Machine-learning estimates, not calculations

compound	case	theory	E$_{bind}$ (Fermi level at the conduction band minimum, isolated defects minus complex) [eV]
ferroelectric orthorhombic HfO$_{2}$	K interstitial neighboring a N interstitial	ML-estimated HSE06	0.44